Surrogate-model predictions

| formula | space group | system | method | remark | result |
|---|---|---|---|---|---|
| wurtzite GaN | - | Ti on Ga's site next to Ti on Ga's site | ML-HSE06 | shallow levels aren't counted | transition level above valence band (+2/+1) 2.23 eV |
| bulk 2H-WS2 | - | O on S's site next to Sn on W's site | ML-HSE06 | shallow levels aren't counted | 0/-1 ionization level above the VBM 0.24 eV |
| alpha-Al2O3 | - | nearest-neighbour configuration of C at a site normally held by Al and N at an interstitial site | ML-predicted HSE06 | shallow levels aren't counted | -2/-3 level, VBM-referenced 6.93 eV |
| monoclinic ZrO2 | P21/c | Ta occupying one Zr site in the first coordination shell of a single Nb atom replacing Zr | surrogate HSE06 | shallow levels aren't counted | transition level above valence band (+1/0) 4.23 eV |
| rhombohedral LaAlO3 | R-3c | beryllium atom occupying a lanthanum site paired with a Sn_Al substitution | ML-predicted HSE06 | shallow levels aren't counted | transition level above valence band (0/-2) 4.86 eV |
| beta-Ga2O3 | C2/m | complex of substitutional Zn on the Ga sublattice and a N atom at an interstitial site | ML-HSE06 | shallow levels aren't counted | 0/-1 level relative to the VBM 2.96 eV |
| wurtzite BeO | P63mc | Lu at a site normally held by Be directly beside an interstitial Be atom | surrogate HSE06 | shallow levels aren't counted | thermodynamic -2/-3 level above the valence band 9.19 eV |
| wurtzite ZnO | - | C_O-Fe_i complex | surrogate HSE06 | shallow levels aren't counted | location of ε(+1/0) above the valence band edge 2.01 eV |